These calculated values have been blurred a little, so none is exact.

Approximate r²SCAN+rVV10 with HSE06 band edges conduction band lineup (top layer measured from the bottom layer) for the 2D heterostructure HgI<sub>2</sub>/Sb<sub>2</sub>Te<sub>2</sub>Se: about 0.6 eV.
Here the upper bound on the 3D migration barrier for Li migration by the interstitial mechanism in ZrSiO4 (I41/amd, zircon-type, charge +1) is given by approximate DFT-r2SCAN as 1.57 eV.
We consider Hf on Si's site next to Si on N's site in β-Si3N4 (P63/m) (remark: Hf_Si–Si_N(+3) may not be converged), for which the approximate DFT-HSE06 metastable (2+/3+) level relative to the valence band maximum is about 1.66 eV.
Property: ΔE<sub>m</sub> for migration in the (0 0 1) plane; system: Pt migration by the interstitial mechanism in ZnO (P63mc, wurtzite, charge 0); approximate DFT-r2SCAN value: about 1.36 eV.
Approximate r²SCAN+rVV10 with HSE06 band edges | bcc Cr(100)/rhombohedral CuAlO<sub>2</sub>(01-12) (remark: this method failed a lab check: a barrier's change between two metals on one substrate) | electron injection barrier | about 1.2 eV
Applied to a Nb substitutional on Hf paired with interstitial F in monoclinic HfO<sub>2</sub> (P2<sub>1</sub>/c, no. 14) (remark: Nb_Hf–F_i can rearrange into a lower defect; F_i can rearrange into a lower defect), approximate DFT-HSE06 gives the E<sub>b</sub> (positive means attraction) for Nb<sub>Hf</sub><sup>1-</sup> + F<sub>i</sub><sup>1-</sup> ⇌ (Nb<sub>Hf</sub>-F<sub>i</sub>)<sup>2-</sup> as about -0.35 eV.
For a system consisting of a Σ3(111) grain boundary in Mo with C in hole 1, the approximate r²SCAN (VASP, on a learned potential's structure, cutoff ev: 450, mesh ang: 32, semicore: True) per-defect segregation energy is -2.3 eV.
As for Pnma LaBO3(101) on P2/c ScNbO4(010), the conduction band lineup (film measured from the substrate) with approximate r²SCAN+rVV10 with HSE06 band edges comes out at 1.96 eV.
